Values estimated by a neural network

With ML-RPBE, we obtain for the (100) face of fcc elemental tin an energy of hydrogen adsorption with the revised Perdew–Burke–Ernzerhof (RPBE) functional of 0.5 eV.
Calculations on Li on Be's site in Ag2BeSnSe4 (I-42m) (in the growth that favours it most) with ML-r2SCAN+rVV10 with HSE06 band edges (remark: further charges may be stable) yield a midgap formation energy of 0.2 eV.
Calculations on Al3Cu8La3 (C2/m) with ML-r²SCAN yield a B0 of 85 GPa.
With ML-r2SCAN+rVV10, quasi-harmonic to first order, we obtain for RbK2Bi (P4/nmm) a direction-averaged linear expansion coefficient αL(300 K) computed with the r2SCAN functional of 35 10⁻⁶/K.
Calculations on MgBO2F (I-42m) with ML-r²SCAN yield a shear modulus G of 47 GPa.
Calculations on Ir6LaGe6 (P6/mmm) with ML-r2SCAN+rVV10 yield a B0 of 206 GPa.
Calculations on the (111) face of AuDy3O6 (Cmcm) with ML-r²SCAN (remark: 4f levels left out) yield a VBM depth below vacuum of 5.9 eV.
With ML-HSE06, we obtain for aluminum incorporated on the tin sublattice (Al_Sn) in SnIn2Ge2S9 (I-4m2) (remark: further charges may be stable) a trap level Et − Ev (0/−) of 0.5 eV.
Calculations on fcc Ag (110) on tetragonal AgGaS2 (101) with ML-r2SCAN+rVV10 with HSE06 band edges (remark: this method failed a lab check) yield an n-type Schottky barrier height of 1.0 eV.
With ML-r2SCAN+rVV10 with HSE06 band edges, we obtain for tetragonal Pd4S (100) on S4O9 (0001) [R-3] (remark: this method failed a lab check) an n-type Schottky barrier height of 1.5 eV.
Calculations on SnCu4Te4 (R3m) with ML-r2SCAN+rVV10 yield a B0 of 59 GPa.
With ML-RPBE, we obtain for the (111) face of Ni3Mn (Pm-3m) an energy of nitrogen adsorption with the revised Perdew–Burke–Ernzerhof (RPBE) functional of -0.1 eV.
With ML-r2SCAN+rVV10 with HSE06 band edges, we obtain for Im-3m W(110) on F-43m BAs(111)A, fit 3 (remark: this method failed a lab check) an n-type Schottky barrier height of 1.1 eV.
With ML-r²SCAN, we obtain for the Ag host with Ba solute at T = 600 K a free energy change per solute atom on segregation from the bulk to grain boundaries of -1.4 eV.
Calculations on NbAl3 on an InGaAs2 (110) substrate with ML-r²SCAN yield a specific interfacial energy of 1.2 J/m2.
With ML-r2SCAN with HSE06 band edges, we obtain for manganese incorporated on the barium sublattice (Mn_Ba) in BaZnBO3F (P-6) (remark: further charges may be stable) a trap level Et − Ev (0/−) of 4.7 eV.
Calculations on Sc8Mn7Cu8Pd (Imma) with ML-r²SCAN yield a Drude plasma frequency of 2.2 eV.
Calculations on Si2O3F2 (P6mm) with ML-r²SCAN yield a formation energy of -3.1 eV/atom.
Calculations on Cu3CaO4 (Cmmm) with ML-r2SCAN and HSE06 yield a high-frequency dielectric constant ε∞ of 4.7.
With ML-r²SCAN, we obtain for SnCdCu2Te3O (Cm) (remark: without LO-TO splitting) a highest-frequency Γ mode without LO–TO splitting of 437 1/cm.
With ML-r²SCAN, we obtain for Zn11Rb2Te2S10 (P21/c) a B0 of 48 GPa.
Calculations on Ba3SiAs4 (Pnma) (temperature: 300) with ML-r²SCAN yield an isotopically pure average lattice thermal conductivity at room temperature (r2SCAN, BTE) of 0.9 W/m-K.
With ML-r2SCAN with HSE06 band edges, we obtain for Ca on Ba's site in Ba3Nb2O2(PO4)4 (P-1) (remark: further charges may be stable) a trap level Et − Ev (0/−) of 4.5 eV.
Calculations on Fe3Co2Ni2ZnAl2 (P4mm) with ML-r²SCAN yield a Drude plasma frequency of 5.4 eV.
Calculations on Ga2TiPtCa (Imm2) with ML-r²SCAN yield a Drude plasma frequency of 3.1 eV.
Calculations on a LaScO3/Pb0.5Sr0.5HfO3 heterostructure on CaZrO3(001) with an ML model of a dielectric-dependent hybrid with spin–orbit coupling (remark: this method failed a lab check) yield a barrier height for electrons going from LaScO3 to Sr0.5Pb0.5HfO3 of -1.6 eV.
Calculations on AgAl3Co (Cm) with ML-r²SCAN yield a shear modulus G of 66 GPa.
With ML-r²SCAN, we obtain for Ca2PRu3Au6 (Imm2) a shear modulus G of 41 GPa.
Calculations on Nb7Se4S8 (P42mc) with ML-r²SCAN yield a shear modulus G of 35 GPa.
Calculations on the YAlO3 (010) (orthorhombic perovskite structure)–Pt (001) interface with ML-r2SCAN+rVV10 (remark: this method failed a lab check) yield an interfacial cleavage energy of 2.0 J/m2.
With ML-r2SCAN+rVV10, we obtain for VSnSe3 (P-1) an estimated Eg of 0.0 eV.
Calculations on Hf5Ga3 on a Si (110) substrate, with segregated As with ML-r²SCAN yield a specific interfacial energy of 0.1 J/m2.